Surrogate-model predictions

compound & functional & remark & W$_{sep}$ [J/m²] \\
\hline
Li(110) on ZrO2(−111) (baddeleyite structure) & ML-r2SCAN+rVV10 & this method failed a lab check: a work of adhesion's change between two substrates & 1.26 \\
I4/mmm Bi2O2Te(101) on Cmcm InVO4(010) & ML-r2SCAN+rVV10 & - & 0.6 \\
P42/mnm MoO2(100) on Pm-3m LaPd3(100) & ML-r2SCAN+rVV10 & - & 1.97 \\
Pm-3m ScPt(111) on Pnnm CrB$_4$(100) & ML-r2SCAN+rVV10 & - & 3.82 \\
Pm-3m VTc(110) on C2/m Ta$_2$Te$_3$(20-1) & ML-r2SCAN+rVV10 & - & 1.68 \\
Pm-3m TmAu(111) on Fddd TiSi2(010) & ML-r2SCAN+rVV10 & - & 3.12 \\
Im-3m Mo(111) on P6/mmm YB$_2$(11-20) & ML-r2SCAN+rVV10 & - & 3.69 \\
Fd-3m LaNi2(100) on Fm-3m Fe3Al(100) & ML-r2SCAN+rVV10 & - & 3.24 \\
P4$_2$/mnm NiF$_2$(100) on Pnma GeS(100) & ML-r2SCAN+rVV10 & - & 0.34 \\
Im-3m Na(100) on Fm-3m Cu(111) & ML-r2SCAN+rVV10 & - & 1.19 \\
Im-3m V(110) on P42/ncm AuI(001) & ML-r2SCAN+rVV10 & this method failed a lab check: work of separation & 1.9 \\
Pbam Ru$_5$Si$_3$(010) on P6$_3$/mmc Ti$_2$GaC(0001) & ML-r2SCAN+rVV10 & - & 5.07 \\
P6$_3$/mcm Hf$_5$Si$_3$(0001) on P6$_3$/mcm Sc$_5$Ge$_3$(0001) & ML-r2SCAN+rVV10 & - & 3.8 \\
Pm-3m TmAu(111) on P63/mmc AuSn(10-10) & ML-r2SCAN+rVV10 & - & 2.3 \\
P4/mmm TaRu(110) on P6$_3$/m Nb$_3$S$_4$(11-20) & ML-r2SCAN+rVV10 & - & 2.41 \\
I4/mmm Ba$_2$HfS$_4$(110) on R-3m TlErS$_2$(0001) & ML-r2SCAN+rVV10 & - & 0.21 \\
Pm-3m BaNbO3(110) on P-4m2 Si3Ge(110) [diamond structure (100)] & ML-r2SCAN+rVV10 & this method failed a lab check: work of separation & 1.28 \\
R-3c Ga2O3(0001) on P-3m1 CaI2(0001) & ML-r2SCAN+rVV10 & - & 0.29 \\
P-6m2 WN(10-12) on Pm-3m SrTiO$_3$(100) & ML-r2SCAN+rVV10 & this method failed a lab check: work of separation & 3.1 \\
P4/nmm PaAs$_2$(001) on C2/c Cu$_6$Sn$_5$(110) & ML-r2SCAN+rVV10 & - & 1.31 \\
Pm-3n V$_3$Sb(110) on Pm-3n V$_3$Sn(110) & ML-r2SCAN+rVV10 & - & 6.85 \\
In(101) on MgWO4(−111) (wolframite structure) & ML-r2SCAN+rVV10 & this method failed a lab check: a work of adhesion's change between two substrates & 0.38 \\
P-3m1 Ta$_2$C(01-11) on P6$_3$mc GaN(0001)A & ML-r2SCAN+rVV10 & this method failed a lab check: work of separation & 3.89 \\
P63/mmc V2GaC(0001) on R3m CsGeI3(11-20) & ML-r2SCAN+rVV10 & this method failed a lab check: work of separation & 1.97 \\